Machine-learning estimates, not calculations

| compound | space group | system | theory | result |
|---|---|---|---|---|
| diamond | - | single H interstitial and Fe at an interstitial site side by side | surrogate HSE06 | reaction energy gain for Fe_i(0) + H_i(-1) → Fe_i–H_i(-1) 1.47 eV |
| rutile GeO2 | - | interstitial K paired with a Ni_i interstitial | surrogate HSE06 | stabilization energy of the pair in K_i(+1) + Ni_i(+2) → K_i–Ni_i(+3) -0.53 eV |
| cubic GaAs | - | single Li atom replacing Ga adjacent to Te on the As sublattice | estimated HSE06 | charge-neutral pair binding energy 2.04 eV |
| cubic BAs | F-43m | first-neighbour pair formed by Mg on the B sublattice and a single W atom replacing B | surrogate HSE06 | binding energy (positive if they attract) (Mg_B(-1) + W_B(+3) → Mg_B–W_B(+2)) 1.16 eV |
| rutile (TiO2) | - | nearest-neighbor pair of Zn at a Ti site and Sc at a Ti site | ML-HSE06 | pair binding energy at total charge +1 0.51 eV |
| bixbyite Sc2O3 | - | As_O-O_Sc pair | ML-predicted HSE06 | complex binding energy, As_O(+3) + O_Sc(+1) → As_O–O_Sc(+4) 3.09 eV |
| zircon, ZrSiO4 | - | Ca on Zr's site next to Zn on Si's site | estimated HSE06 | binding energy (positive if they attract) (Ca_Zr(0) + Zn_Si(0) → Ca_Zr–Zn_Si(0)) 0.85 eV |
| beta-Ga2O3 | C2/m | one Te atom in place of a host O atom and Ti at a site normally held by Ga on neighbouring sites | ML-estimated HSE06 | binding energy (positive if they attract) (between neutral defects) 0.02 eV |
| alpha-quartz SiO2 | P3221 | extra, interstitial C atom beside S substituting for O | surrogate HSE06 | complex binding energy, S_O(0) + C_i(0) → S_O–C_i(0) 1.07 eV |
| zinc-blende ZnSe | - | complex of a Mg_Zn substitution and Sn replacing a Zn atom | surrogate HSE06 | fixed-charge binding energy for Mg_Zn(0) + Sn_Zn(+2) → Mg_Zn–Sn_Zn(+2) 0.09 eV |
| monoclinic HfO2 | - | Nb-on-Hf substitution with a single In atom replacing Hf as its nearest neighbour | surrogate HSE06 | equilibrium binding energy at the conduction band's bottom -0.16 eV |
| c-In2O3 | - | La-on-In substitution with a single Cu interstitial as its nearest neighbour | estimated HSE06 | charge-conserving binding energy for La_In(+1) + Cu_i(+2) → La_In–Cu_i(+3) 0.02 eV |
| monoclinic ZrO2 | P21/c | vacancy of Zr next to interstitial vanadium (V, which isn't a vacancy) | estimated hybrid DFT (HSE06) | pair binding energy (v(Zr)^{0} + vanadium(i)^{3+} -> (v(Zr)–vanadium(i))^{3+}, energy released on pairing) 1.93 eV |
| InGaZnO4 | P2/m | single Lu atom replacing In directly beside Y occupying one Ga site, an ordered alloy | ML-HSE06 | binding energy (positive if they attract) (Lu_In(0) + Y_Ga(0) → Lu_In–Y_Ga(0)) 0.06 eV |
| zinc-blende GaSb | - | nearest-neighbor pair of Sr on the Ga site and a F atom occupying a Sb site | ML-estimated HSE06 | binding energy evaluated at the valence band's top 1.75 eV |
| theta-Al2O3 | - | W_Al-Co_i pair | ML-estimated HSE06 | fixed-charge binding energy (q = +2) -0.29 eV |
| bixbyite Y2O3 | - | arsenic atom occupying an oxygen site paired with a nitrogen interstitial | ML-estimated HSE06 | pair binding energy (As_O(0) + N_i(-1) → As_O–N_i(-1)) 1.07 eV |
| cubic InP | F-43m | complex of substitutional La on the In sublattice and a Cl_i interstitial | surrogate HSE06 | binding energy with the Fermi level at the valence band's top 0.32 eV |
| zinc-blende GaP | - | extra, interstitial iron atom beside tellurium at a phosphorus site | ML-HSE06 | binding energy (positive if they attract) (Te_P(+1) + Fe_i(0) → Te_P–Fe_i(+1)) 0.06 eV |
| 4H-SiC | P63mc | Sn on C's site next to interstitial Cl | surrogate HSE06 | defect-pair binding energy for Sn_C(0) + Cl_i(-1) → Sn_C–Cl_i(-1) 0.35 eV |
| rutile SnO2 | - | single Cd atom replacing Sn directly beside Y substituting for Sn | surrogate HSE06 | binding energy (positive if they attract) (Cd_Sn(+1) + Y_Sn(0) → Cd_Sn–Y_Sn(+1)) 0.98 eV |
| β-Si3N4 | - | Nb on Si's site next to interstitial H | surrogate HSE06 | binding energy (attraction positive) for Nb_Si(+1) + H_i(+1) → Nb_Si–H_i(+2) -0.48 eV |
| wurtzite GaN | P63mc | C_N substitution next to an extra, interstitial C atom | estimated HSE06 | binding energy (positive if they attract) (C_N(-1) + C_i(0) → C_N–C_i(-1)) 0.84 eV |
| bulk 2H-MoS2 | - | complex of a N_S substitution and Sc replacing a Mo atom | surrogate HSE06 | fixed-charge binding energy (q = 0) 0.59 eV |
| cubic CeO2 | - | O vacancy adjacent to P on the Ce sublattice | surrogate HSE06 | complex binding energy, P_Ce(-1) + v_O(0) → P_Ce–v_O(-1) 0.82 eV |
| zircon-type HfSiO4 | - | K at a Si site next to Zn in place of one Hf atom | ML-estimated HSE06 | pair binding energy at total charge -2 1.71 eV |
| sinoite (Si2N2O) | - | substitutional Li on the Si sublattice next to O in place of one Si atom | ML-HSE06 | association energy for Li_Si(-3) + O_Si(-2) → Li_Si–O_Si(-5) -1.52 eV |
| diamond cubic Si | Fd-3m | nearest-neighbor pair of a Mn_i interstitial and a Cr atom occupying a Si site | ML-estimated HSE06 | binding energy (positive if they attract) (between neutral defects) 0.75 eV |
| BN | F-43m | Y on B's site next to interstitial H | ML-estimated HSE06 | defect-pair binding energy for Y_B(0) + H_i(+1) → Y_B–H_i(+1) 1.5 eV |
| bulk 2H-WS2 | - | Sn-on-W substitution adjacent to Al on the W sublattice | ML-HSE06 | binding energy (positive if they attract) (between neutral defects) 0.12 eV |
| wurtzite ZnO | - | Ga substituting for O and substitutional Ta on the Zn site on neighbouring sites | ML-predicted HSE06 | binding energy (positive if they attract) (between neutral defects) 3.05 eV |
| 2H-WSe2 | P63/mmc | Ge at a W site next to substitutional Ni on the W sublattice | surrogate HSE06 | binding energy (positive if they attract) (between neutral defects) 0.02 eV |